{"compound": "C10H8Cl2Cu2As2", "space_group": "P-1, No. 2", "method": "ML-r2SCAN + spin-orbit coupling", "valence spin splitting coefficient α [eV Å]": 0.0000}
{"compound": "B4Co7Nb3Sc3Ti7", "space_group": "R-3m, No. 166", "method": "ML-DFT (r2SCAN)", "interband ε2 (1.25 eV)": 33.0}